orthorhombic Li4B2O5 in #29 was studied in ML-r²SCAN + SOC, where its valence-band spin splitting Δv equals 0.0 meV.